Values estimated by a neural network for real and hypothetical materials.

Compound	Symmetry	Method	Remark	Result
amorphous Si0.67Li0.29Ba0.04O1.11N0.28	-	ML-r2SCAN+rVV10	a learned potential made the glass	formation energy per atom (E_form) -2.49 eV atom⁻¹
C18H17NO4	P21	ML-r²SCAN	-	effective mass of a hole (m*_h) 11.6 m_0